compound, functional, remark, effective work function [eV]
"IrSi3 gate electrode on a-ZrO2, interfacial oxygen 2 nm⁻²", ML-DFT-r2SCAN, a learned potential made the glass; this method failed a lab check, 3.8
Mg3Ti on amorphous HfO2, ML-DFT-r2SCAN, a learned potential made the glass; this method failed a lab check, 3.3